Machine-learning estimates, not calculations

HfSiO₄ (hafnium silicate) (space group I4₁/amd), substitutional N impurity at the O site neighboring a substitutional Cu impurity at the Hf site (NO–CuHf)
functional: ML-predicted HSE06
binding energy (positive if they attract) (Cu_Hf(-2) + N_O(-1) → Cu_Hf–N_O(-3)): -0.04 eV

2H-MoS2 (space group P63/mmc), Nb on Mo's site next to Y on Mo's site
functional: surrogate HSE06
binding energy (positive if they attract) (Fermi level at the valence band's top): -0.08 eV

wurtzite GaN (space group P63mc), C on Ga's site next to F on N's site
functional: ML-predicted HSE06
binding energy (positive if they attract) (C_Ga(+1) + F_N(0) + e⁻ → C_Ga–F_N(0)): 2.12 eV

cuprite (cuprous oxide), O vacancy neighboring a substitutional S impurity at the O site (VO–SO)
functional: ML-predicted HSE06
binding energy (positive if they attract) (S_O(+1) + v_O(0) → S_O–v_O(+1)): 0.19 eV

bixbyite In2O3 (space group Ia-3), Si on O's site next to a vacancy of In
functional: ML-estimated HSE06
binding energy (positive if they attract) (Si_O(+2) + v_In(0) → Si_O–v_In(+2)): 6.71 eV

w-aluminum nitride, substitutional Zr impurity at the Al site neighboring a substitutional Ta impurity at the Al site (ZrAl–TaAl)
functional: ML-predicted HSE06
binding energy (positive if they attract) (Ta_Al(+1) + Zr_Al(+1) → Ta_Al–Zr_Al(+2)): -0.17 eV

ZB gallium arsenide, substitutional S impurity at the As site neighboring a substitutional Hf impurity at the Ga site (SAs–HfGa)
functional: ML-estimated HSE06
binding energy (positive if they attract) (Hf_Ga(+1) + S_As(+1) + 2 e⁻ → Hf_Ga–S_As(0)): 0.3 eV

monoclinic HfO2 (space group P21/c), Ba on Hf's site next to La on Hf's site
functional: estimated HSE06
binding energy (positive if they attract) (between neutral defects): 0.7 eV

sapphire (alumina), substitutional Nb impurity at the Al site neighboring a substitutional Cl impurity at the O site (NbAl–ClO)
functional: estimated HSE06
binding energy (positive if they attract) (Cl_O(+1) + Nb_Al(0) → Cl_O–Nb_Al(+1)): 0.44 eV

rhombohedral LaAlO3 (space group R-3c), Ge on La's site next to a vacancy of Al
functional: ML-estimated HSE06
binding energy (positive if they attract) (between neutral defects): 3.67 eV

beta-silicon nitride, substitutional La impurity at the Si site neighboring a substitutional B impurity at the Si site (LaSi–BSi)
functional: ML-predicted HSE06
binding energy (positive if they attract) (between neutral defects): 1.6 eV

rutile germanium dioxide (space group P4₂/mnm), substitutional Ca impurity at the Ge site neighboring a substitutional Al impurity at the Ge site (CaGe–AlGe)
functional: estimated HSE06
binding energy (positive if they attract) (Al_Ge(-1) + Ca_Ge(+1) → Al_Ge–Ca_Ge(0)): 0.91 eV

m-zirconia, substitutional Nb impurity at the Zr site neighboring a substitutional Ba impurity at the Zr site (NbZr–BaZr)
functional: ML-predicted HSE06
binding energy (positive if they attract) (Fermi level at the host's own trapped hole's level): 0 eV

sinoite (disilicon dinitride oxide), substitutional W impurity at the Si site neighboring a substitutional I impurity at the O site (WSi–IO)
functional: estimated HSE06
binding energy (positive if they attract) (I_O(0) + W_Si(0) → I_O–W_Si(0)): 2.05 eV

monoclinic gallium oxide, substitutional Fe impurity at the Ga site neighboring a substitutional C impurity at the O site (FeGa–CO)
functional: ML-estimated HSE06
binding energy (positive if they attract) (C_O(0) + Fe_Ga(0) → C_O–Fe_Ga(0)): 0.02 eV

InGaZnO4 (space group P2/m), Se on O's site next to a vacancy of Ga, an ordered alloy
functional: ML-predicted HSE06
binding energy (positive if they attract) (Se_O(+4) + v_Ga(0) → Se_O–v_Ga(+4)): 5.74 eV

zinc-blende ZnSe, pair made of the zinc self-interstitial and boron on the zinc site
functional: surrogate HSE06
binding energy (positive if they attract) (Fermi level at the valence band's top): -0.38 eV

zinc-blende indium phosphide (space group F4̄3m), substitutional W impurity at the In site neighboring a substitutional Al impurity at the In site (WIn–AlIn)
functional: ML-HSE06
binding energy (positive if they attract) (Al_In(0) + W_In(0) → Al_In–W_In(0)): -0.03 eV

alpha-quartz silica, interstitial Fe atom neighboring the O vacancy (Feᵢ–V_O)
functional: estimated HSE06
binding energy (positive if they attract) (v_O(0) + Fe_i(-1) → v_O–Fe_i(-1)): 1.2 eV

4H-silicon carbide (space group P6₃mc), interstitial O atom neighboring a substitutional Sc impurity at the Si site (Oᵢ–Sc_Si)
functional: ML-HSE06
binding energy (positive if they attract) (Sc_Si(0) + O_i(0) → Sc_Si–O_i(0)): 1.33 eV

α-tin monoxide, substitutional Zn impurity at the Sn site neighboring a substitutional Li impurity at the Sn site (ZnSn–LiSn)
functional: estimated HSE06
binding energy (positive if they attract) (Li_Sn(-1) + Zn_Sn(0) → Li_Sn–Zn_Sn(-1)): 0.16 eV

c-silicon, interstitial Ni atom neighboring a Pt substitutional (Niᵢ–Pt_Si)
functional: surrogate HSE06
binding energy (positive if they attract) (Fermi level at the conduction band's bottom): 0.55 eV

wurtzite zinc oxide (space group P6₃mc), interstitial Li atom neighboring a substitutional Al impurity at the Zn site (Liᵢ–Al_Zn)
functional: ML-predicted HSE06
binding energy (positive if they attract) (Al_Zn(+1) + Li_i(+1) → Al_Zn–Li_i(+2)): -0.59 eV

anatase (titanium dioxide), interstitial Co atom neighboring a substitutional Mg impurity at the Ti site (Coᵢ–Mg_Ti)
functional: ML-predicted HSE06
binding energy (positive if they attract) (Fermi level at the conduction band's bottom): 0.39 eV